# Estimates from a network trained on simulations (not simulated directly)

Calculations on amorphous Ba₀.₅₇Y₀.₂₉Al₀.₁₄O₁.₂₁ with ML-r2SCAN meta-GGA (remark: a learned potential made the glass) yield a static relative permittivity εr of 16.

With ML-HSE06 hybrid DFT, we obtain for Sc₃Si₅AgP₁₅ [P1̄, #2] an estimated VBM–CBM gap of 0.1 eV.

With ML-r2SCAN with HSE06 band edges, we obtain for the Se(Mg) defect in mercury magnesium selenide Hg₂MgSe₃ [Cmc2₁, #36] (remark: further charges may be stable) a (+/0) donor level above the valence band of 0.5 eV.

Calculations on the niobium(100)–zirconium disulfide monolayer interface with ML-r2SCAN+rVV10 with HSE06 band edges (remark: this method failed a lab check) yield a Schottky barrier Φn of 0.6 eV.

With ML-r2SCAN+U, we obtain for the gadolinium tungsten oxide Gd₃WO₇ [P2₁2₁2₁, #19] an effective mass of electrons of 5 m_0.

With ML-r2SCAN meta-GGA, we obtain for the hafnium tantalum carbide Hf₂TaC [P1, #1] (remark: without LO-TO splitting) a highest Γ-point phonon frequency of 638 cm-1.

Calculations on amorphous Zr₀.₆₁P₀.₂₂Al₀.₁₇O₂.₀₂ with ML-r2SCAN+rVV10 (remark: a learned potential made the glass) yield a formation energy relative to the pure elements of -3.3 eV per atom.

Calculations on the neutral V(Ir) defect in barium iridium gold antimonide BaIrAuSb₂ [P4/nmm, #129] (Ir-rich chemical potentials) with ML-r2SCAN+rVV10 yield a formation enthalpy of 0.7 eV.

Calculations on Y₁₈Te₉Ir₂AuSe₆ [R3̄, #148] with ML-r2SCAN+rVV10 yield an ωp of 1.7 eV.

With ML-r2SCAN meta-GGA, we obtain for KBa₂CrTa₂O₉ [P3̄m1, #164] an estimated VBM–CBM gap of 2.3 eV.

With ML-r2SCAN meta-GGA, we obtain for the cesium silver rhodium oxide Cs₂AgRh₃O₈ [R3m, #160] a modulus of elasticity in shear of 26 GPa.

Calculations on Ca migration by the vacancy mechanism in CaRu2P2 [I4/mmm] (path: the easiest) with ML-r2SCAN on a learned potential's paths yield an Em of 2.3 eV.

With ML-HSE06 + spin-orbit coupling, we obtain for In0.6875Al0.3125As/In0.625Al0.375As0.8125P0.1875 on InP(110) (remark: this method failed a lab check) a valence-band offset (first layer minus the second layer) of 0.2 eV.

With ML-r2SCAN meta-GGA, we obtain for Bi₆TeO₁₂ [P6, #168] (temperature: 300) an average LTC at 300 K excluding isotope scattering, from r2SCAN Boltzmann transport calculations of 1.7 W/(m·K).

With ML-r2SCAN meta-GGA, we obtain for the (100) face of cesium scandium oxide CsScO₂ [Pna2₁, #33] an E_vac − E_VBM of 3.6 eV.

Calculations on the copper tin silicide CuSnSi [C2/c, #15] with ML-r2SCAN meta-GGA yield an estimated VBM–CBM gap of 0.0 eV.

Calculations on amorphous Hf₀.₅₉Al₀.₂₂Ta₀.₁₉O₁.₉₈ with ML-r2SCAN+rVV10 (remark: a learned potential made the glass) yield a modulus of elasticity of 141 GPa.

Calculations on amorphous La₀.₅₂Te₀.₃₄Ti₀.₁₄O₁.₇₄ with ML-r2SCAN+rVV10 (remark: a learned potential made the glass) yield a modulus of elasticity of 61 GPa.

With ML-HSE06 hybrid DFT, we obtain for the calcium silver scandium telluride CaAgScTe₃ [P2₁/m, #11] an estimated VBM–CBM gap of 0.9 eV.

With ML-r2SCAN meta-GGA, we obtain for the magnesium zirconium tungsten oxide MgZrWO₆ [P4₂nm, #102] a K0 of 180 GPa.

With ML-r2SCAN meta-GGA, we obtain for the nickel cobalt antimonide Ni₂CoSb [P4/mmm, #123] a formation energy per atom of 0.0 eV per atom.

Calculations on the Ni₃Sn₄/Ga₂AsSb(110) contact with ML-r2SCAN with HSE06 band edges (remark: this method failed a lab check) yield a Schottky barrier Φn of 0.2 eV.

Calculations on amorphous calcium tantalum oxynitride (Ca₀.₅₆Ta₀.₄₄O₀.₈₃N₀.₅₅₃) with ML-r2SCAN+rVV10 (remark: a learned potential made the glass) yield a modulus of elasticity of 87 GPa.

Calculations on amorphous Hf₀.₄La₀.₂₈Bi₀.₁₉Al₀.₁₃O₁.₇ with ML-r2SCAN+rVV10 (remark: a learned potential made the glass) yield a modulus of elasticity of 93 GPa.